Surrogate-model predictions

Crystal & Case & Theory & Result \\
\hline
SiC & Au on the C site paired with a C vacancy in the -1 charge state, 4H & estimated r2SCAN & hopping barrier for long-range diffusion 4.55 eV \\
monoclinic HfO2 & Fe on Hf's site next to Se on O's site & ML-estimated HSE06 & binding energy of the +2 complex 2.03 eV \\